Output of a DFT surrogate for real and hypothetical materials (not calculations)

β-Al0.25In0.25Ga1.5O3/β-Al0.75Ga1.25O3 on β-Al0.5Ga1.5O3(−201) / an ML model of a dielectric-dependent hybrid+SOC (remark: this method failed a lab check) / valence band lineup (β-Al₀.₂₅In₀.₂₅Ga₁.₅O₃ measured from β-Al₀.₇₅Ga₁.₂₅O₃) 0.28 eV
La₀.₅Bi₀.₅Al₀.₇₅Sc₀.₂₅O₃/CaTiO₃ heterojunction, strained to KTa₀.₂₅Nb₀.₇₅O₃ (001) / an ML model of a dielectric-dependent hybrid+SOC (remark: this method failed a lab check) / valence band lineup (La₀.₅Bi₀.₅Al₀.₇₅Sc₀.₂₅O₃ measured from CaTiO₃) 0.20 eV
NaSbO₃/BaHf₀.₅Ti₀.₅O₃ heterojunction, strained to SrTiO₃ (001) / an ML model of a dielectric-dependent hybrid+SOC (remark: this method failed a lab check) / valence band lineup (NaSbO₃ measured from BaHf₀.₅Ti₀.₅O₃) -0.80 eV
K0.5Ag0.5NbO3/BaZr0.75Hf0.25O3 on KTaO3(001) / an ML model of a dielectric-dependent hybrid+SOC (remark: this method failed a lab check) / valence band lineup (K₀.₅Ag₀.₅NbO₃ measured from BaZr₀.₇₅Hf₀.₂₅O₃) 0.63 eV
β-Al₁.₅In₀.₅O₃/β-Sc₂O₃ heterojunction, strained to β-Al₀.₅Ga₁.₅O₃ (010) / an ML model of a dielectric-dependent hybrid+SOC (remark: this method failed a lab check) / valence band lineup (β-Al₁.₅In₀.₅O₃ measured from β-Sc₂O₃) -0.35 eV
β-Ga₂O₃/β-AlIn₀.₂₅Ga₀.₇₅O₃ heterojunction, strained to β-Al₁.₅In₀.₅O₃ (001) / an ML model of a dielectric-dependent hybrid+SOC (remark: this method failed a lab check) / valence band lineup (β-Ga₂O₃ measured from β-AlIn₀.₂₅Ga₀.₇₅O₃) 0.14 eV
β-Al₁.₅Ga₀.₅O₃/β-Al₁.₂₅Ga₀.₇₅O₃ heterojunction, strained to β-Al₀.₇₅In₀.₅Ga₀.₇₅O₃ (010) / an ML model of a dielectric-dependent hybrid+SOC (remark: this method failed a lab check) / valence band lineup (β-Al₁.₅Ga₀.₅O₃ measured from β-Al₁.₂₅Ga₀.₇₅O₃) -0.07 eV
LaAl0.25Sc0.75O3/SrZr0.5Hf0.5O3 on NaTaO3(001) / an ML model of a dielectric-dependent hybrid+SOC (remark: this method failed a lab check) / valence band lineup (LaAl₀.₂₅Sc₀.₇₅O₃ measured from SrZr₀.₅Hf₀.₅O₃) 0.53 eV
β-Al₀.₂₅In₀.₅Ga₁.₂₅O₃/β-Al₁.₅In₀.₂₅Ga₀.₂₅O₃ heterojunction, strained to β-Ga₂O₃ (001) / an ML model of a dielectric-dependent hybrid+SOC (remark: this method failed a lab check) / valence band lineup (β-Al₀.₂₅In₀.₅Ga₁.₂₅O₃ measured from β-Al₁.₅In₀.₂₅Ga₀.₂₅O₃) 0.48 eV
β-Al0.75In0.5Ga0.75O3/β-In0.5Ga1.5O3 on β-In0.25Ga1.75O3(010) / an ML model of a dielectric-dependent hybrid+SOC (remark: this method failed a lab check) / valence band lineup (β-Al₀.₇₅In₀.₅Ga₀.₇₅O₃ measured from β-In₀.₅Ga₁.₅O₃) 0.00 eV
Sr₀.₅Pb₀.₅SnO₃/BaGeO₃ heterojunction, strained to K₀.₅Ag₀.₅NbO₃ (001) / an ML model of a dielectric-dependent hybrid+SOC (remark: this method failed a lab check) / valence band lineup (Sr₀.₅Pb₀.₅SnO₃ measured from BaGeO₃) 0.44 eV
AgNbO₃/GaScO₃ heterojunction, strained to SrTiO₃ (001) / an ML model of a dielectric-dependent hybrid+SOC (remark: this method failed a lab check) / valence band lineup (AgNbO₃ measured from GaScO₃) 1.07 eV
β-Al₀.₅Ga₁.₅O₃/β-Al₀.₂₅In₀.₂₅Ga₁.₅O₃ heterojunction, strained to β-Al₁.₂₅In₀.₂₅Ga₀.₅O₃ (010) / an ML model of a dielectric-dependent hybrid+SOC (remark: this method failed a lab check) / valence band lineup (β-Al₀.₅Ga₁.₅O₃ measured from β-Al₀.₂₅In₀.₂₅Ga₁.₅O₃) 0.03 eV
Y₀.₅Bi₀.₅GaO₃/KTaO₃ heterojunction, strained to PbTiO₃ (001) / an ML model of a dielectric-dependent hybrid+SOC (remark: this method failed a lab check) / valence band lineup (Y₀.₅Bi₀.₅GaO₃ measured from KTaO₃) 0.99 eV
BaSnO₃/LaAlO₃ heterojunction, strained to SrTiO₃ (001) / an ML model of a dielectric-dependent hybrid+SOC (remark: this method failed a lab check) / valence band lineup (BaSnO₃ measured from LaAlO₃) -0.68 eV
β-Al₁.₂₅In₀.₅Ga₀.₂₅O₃/β-Al₀.₇₅In₀.₅Ga₀.₇₅O₃ heterojunction, strained to β-AlGaO₃ (010) / an ML model of a dielectric-dependent hybrid+SOC (remark: this method failed a lab check) / valence band lineup (β-Al₁.₂₅In₀.₅Ga₀.₂₅O₃ measured from β-Al₀.₇₅In₀.₅Ga₀.₇₅O₃) -0.19 eV
KNb₀.₅Sb₀.₅O₃/BaTiO₃ heterojunction, strained to BaTiO₃ (001) / an ML model of a dielectric-dependent hybrid+SOC (remark: this method failed a lab check) / valence band lineup (KNb₀.₅Sb₀.₅O₃ measured from BaTiO₃) -0.60 eV
PbZr₀.₂₅Sn₀.₇₅O₃/NaSbO₃ heterojunction, strained to KTaO₃ (001) / an ML model of a dielectric-dependent hybrid+SOC (remark: this method failed a lab check) / valence band lineup (PbZr₀.₂₅Sn₀.₇₅O₃ measured from NaSbO₃) 1.18 eV
β-Al₀.₅In₀.₅GaO₃/β-AlGaO₃ heterojunction, strained to β-In₀.₂₅Ga₁.₇₅O₃ (2̄01) / an ML model of a dielectric-dependent hybrid+SOC (remark: this method failed a lab check) / valence band lineup (β-Al₀.₅In₀.₅GaO₃ measured from β-AlGaO₃) 0.45 eV
β-Al₀.₇₅In₀.₂₅GaO₃/β-AlGaO₃ heterojunction, strained to β-Al₀.₅Ga₁.₅O₃ (2̄01) / an ML model of a dielectric-dependent hybrid+SOC (remark: this method failed a lab check) / valence band lineup (β-Al₀.₇₅In₀.₂₅GaO₃ measured from β-AlGaO₃) 0.29 eV
KTaO₃/SrSnO₃ heterojunction, strained to KTa₀.₅Nb₀.₅O₃ (001) / an ML model of a dielectric-dependent hybrid+SOC (remark: this method failed a lab check) / valence band lineup (KTaO₃ measured from SrSnO₃) 0.46 eV
BaHf₀.₇₅Ti₀.₂₅O₃/Y₀.₅Bi₀.₅Sc₀.₂₅Lu₀.₇₅O₃ heterojunction, strained to Ba₀.₅Sr₀.₅ZrO₃ (001) / an ML model of a dielectric-dependent hybrid+SOC (remark: this method failed a lab check) / valence band lineup (BaHf₀.₇₅Ti₀.₂₅O₃ measured from Y₀.₅Bi₀.₅Sc₀.₂₅Lu₀.₇₅O₃) -1.01 eV
BiScO₃/PbZr₀.₂₅Ti₀.₇₅O₃ heterojunction, strained to LaYO₃ (001) / an ML model of a dielectric-dependent hybrid+SOC (remark: this method failed a lab check) / valence band lineup (BiScO₃ measured from PbZr₀.₂₅Ti₀.₇₅O₃) -0.18 eV
β-Al0.75In0.5Ga0.75O3/β-Al0.75Ga1.25O3 on β-Ga2O3(010) / an ML model of a dielectric-dependent hybrid+SOC (remark: this method failed a lab check) / valence band lineup (β-Al₀.₇₅In₀.₅Ga₀.₇₅O₃ measured from β-Al₀.₇₅Ga₁.₂₅O₃) 0.02 eV